Estimates for ideal, clean interfaces

formula, method, work of separation [J/m²]
titanium disilicide (001) [Cmcm] on a cubic V3Sb(100) substrate, ML-predicted r2SCAN+rVV10, 3.18
orthorhombic gadolinium aluminate (100) on an antifluorite potassium sulfide (110) substrate, ML-predicted r2SCAN+rVV10, 0.97